ML estimates for materials that may not exist (not calculations)

Ca3Si2GePd3 [P4/nmm] by ML-r2SCAN meta-GGA => unscreened plasma frequency 4.2 eV
Ni2Ru [P2/m] by ML-r2SCAN meta-GGA => unscreened plasma frequency 5.1 eV
Sr2AuSi3 [Fddd] by ML-r2SCAN meta-GGA => unscreened plasma frequency 1.4 eV
V2Fe12Pt9C3 [P4_2/mcm] by ML-r2SCAN meta-GGA => unscreened plasma frequency 3.0 eV
LaCuTmGe2 [I-4m2] by ML-r2SCAN meta-GGA => unscreened plasma frequency 3.2 eV
CaLaSn4 [Cmcm] by ML-r2SCAN meta-GGA => unscreened plasma frequency 3.9 eV
Sc3Pt3Zn8 [Immm] by ML-r2SCAN meta-GGA => unscreened plasma frequency 4.0 eV
La2MgRh2 [P4/mbm] by ML-r2SCAN meta-GGA => unscreened plasma frequency 3.0 eV
Sc4HfFe3 [C2/m] by ML-r2SCAN meta-GGA => unscreened plasma frequency 2.3 eV
BaIr2AsP [Pc] by ML-r2SCAN meta-GGA => unscreened plasma frequency 2.7 eV
YRhBC [P4/nmm] by ML-r2SCAN meta-GGA => unscreened plasma frequency 4.7 eV
Sc6Co9Cu4Ag8 [P3m1] by ML-r2SCAN meta-GGA => unscreened plasma frequency 3.0 eV
Y3RhZn2 [Cmmm] by ML-r2SCAN meta-GGA => unscreened plasma frequency 3.9 eV
PdAu2Pb2 [C2/c] by ML-r2SCAN meta-GGA => r2SCAN plasma frequency 4.5 eV
La2Mg5Zn5Te4 [I4/m] by ML-r2SCAN meta-GGA => unscreened plasma frequency 2.8 eV
Mn3VTe8 [R-3m] by ML-r2SCAN+rVV10 => unscreened plasma frequency 2.7 eV
Ba5Ni2Ge [I4/mcm] by ML-r2SCAN meta-GGA => unscreened plasma frequency 1.7 eV
Sc2Pd5Si3 [P312] by ML-r2SCAN meta-GGA => unscreened plasma frequency 2.3 eV
GeAu6Ga [Amm2] by ML-r2SCAN meta-GGA => unscreened plasma frequency 5.7 eV
TaNbZn3Ir [P6_3/mmc] by ML-r2SCAN meta-GGA => unscreened plasma frequency 3.3 eV
Sc2CuGa8 [P4/mmm] by ML-r2SCAN meta-GGA => unscreened plasma frequency 5.5 eV
Pt2TiGe [I4/mmm] by ML-r2SCAN, from the Fermi surface => average unscreened plasma frequency 3.2 eV
NbVZnGa5 [P4/mmm] by ML-r2SCAN meta-GGA => unscreened plasma frequency 3.2 eV
ThAgPd4 [Cmmm] by ML-r2SCAN meta-GGA => unscreened plasma frequency 4.0 eV